Surrogate-model predictions for materials that may not exist (not simulated directly)

According to ML-r2SCAN meta-GGA, amorphous HfO2 with an Al3Sr overlayer (remark: a learned potential made the glass; this method failed a lab check) has an effective work function (EWF) of 3.28 eV.
According to ML-r2SCAN meta-GGA, Si3Bi on amorphous ZrO2 (remark: a learned potential made the glass; this method failed a lab check) has an effective work function (EWF) of 3.97 eV.
According to ML-r2SCAN meta-GGA, amorphous ZrO2 with a SrSc overlayer (remark: a learned potential made the glass; this method failed a lab check) has an effective work function (EWF) of 3.53 eV.
According to ML-r2SCAN meta-GGA, V3Pd on amorphous HfSiO4 with 2 O/nm² between them (remark: a learned potential made the glass; this method failed a lab check) has an effective work function (EWF) of 4.32 eV.
At the ML-r2SCAN meta-GGA level, Fe3Mg on amorphous ZrO2 (remark: a learned potential made the glass; this method failed a lab check) shows an effective work function (EWF) of 3.64 eV.
At the ML-r2SCAN meta-GGA level, amorphous ZrO2 with a crystalline W3TiC4 overlayer (remark: a learned potential made the glass; this method failed a lab check) shows an effective work function (EWF) of 4.17 eV.
According to ML-r2SCAN meta-GGA, amorphous SiO2 with a Pt3Zn overlayer (remark: a learned potential made the glass; this method failed a lab check) has an effective work function (EWF) of 4.73 eV.
According to ML-r2SCAN meta-GGA, amorphous Al2O3 with a TiPb overlayer, interfacial oxygen 2 nm⁻² (remark: a learned potential made the glass; this method failed a lab check) has an effective work function (EWF) of 4.04 eV.
At the ML-r2SCAN meta-GGA level, PtHf on amorphous SiO2 (remark: a learned potential made the glass; this method failed a lab check) shows an effective work function (EWF) of 3.84 eV.
At the ML-r2SCAN meta-GGA level, largely disordered Al3Cu on amorphous ZrO2 with 7 O/nm² between them (remark: a learned potential made the glass; this method failed a lab check) shows an effective work function (EWF) of 3.51 eV.
At the ML-r2SCAN meta-GGA level, amorphous HfO2 with a crystalline V3Pt overlayer, interfacial oxygen 7 nm⁻² (remark: a learned potential made the glass; this method failed a lab check) shows an effective work function (EWF) of 4.31 eV.
At the ML-r2SCAN meta-GGA level, crystalline RuIr on amorphous Al2O3 with 4.5 O/nm² between them (remark: a learned potential made the glass; this method failed a lab check) shows an effective work function (EWF) of 5.78 eV.